{"compound": "Na2Hf(OH)6", "space_group": "R-3", "method": "ML-r²SCAN+rVV10", "predicted band gap [eV]": 5.4}
{"compound": "Zr5PdBi3", "space_group": "F-43m", "method": "ML-revTPSS", "predicted band gap [eV]": 0.0}
{"compound": "Ti4Zr4N3", "space_group": "R-3m", "method": "ML-DFT-r2SCAN", "predicted band gap [eV]": 0.0}
{"compound": "Zr3In3GeN2", "space_group": "P4bm", "method": "ML-DFT-r2SCAN", "predicted band gap [eV]": 0.0}